Surrogate-model predictions

| compound | symmetry | system | theory | remark | result |
|---|---|---|---|---|---|
| zinc blende GaSb | F-43m, No. 216 | C-Li pair (C_Sb–Li_Ga) | surrogate HSE | - | pair binding energy (energy cost of separating the pair) for C_Sb (q = -1) + Li_Ga (q = -2) → (C_Sb–Li_Ga) (q = -3) -0.18 eV |
| monoclinic ZrO2 | P21/c | In on Zr's site next to Sn on Zr's site | ML-estimated HSE | shallow levels aren't counted | (−3/−1) transition level above the valence band 4.33 eV |